Surrogate-model predictions

Task: estimate the estimated r2SCAN+rVV10 result for BaTiF6(10-10) covered by orthorhombic BiVO4(010).
Answer: ideal work of separation (W_sep) 0.45 J/m^2

Task: estimate the estimated r2SCAN+rVV10 result for R3m NiS(02-21) on Pm-3n Mo3Ge(100).
Answer: ideal work of separation (W_sep) 3.3 J/m^2

Task: estimate the estimated r2SCAN+rVV10 result for Fddd TiSi2(001) on I-42m Cu2CdGeSe4(001) (remark: this method failed a lab check: work of separation).
Answer: ideal work of separation (W_sep) 1.41 J/m^2

Task: estimate the estimated r2SCAN+rVV10 result for WC(10-10) covered by YSb(100).
Answer: ideal work of separation (W_sep) 1.63 J/m^2

Q: What does estimated r2SCAN+rVV10 give for Sr2PdO3(001) covered by SrTiO3(110)?
A: The ideal work of separation (W_sep) is 0.76 J/m^2.

Q: What does estimated r2SCAN+rVV10 give for BiFeO3(11-20) covered by CuGaSe2(110)?
A: The ideal work of separation (W_sep) is 1.22 J/m^2.

Task: estimate the estimated r2SCAN+rVV10 result for Ag(111) on CoSi(001) (FeSi structure) (remark: this method has passed no lab check, and failed one on pairs that react).
Answer: separation work 2.2 J/m^2

Q: What does estimated r2SCAN+rVV10 give for B(10-11) covered by TiSb2(110) (remark: this method failed a lab check: work of separation)?
A: The ideal work of separation (W_sep) is 2.7 J/m^2.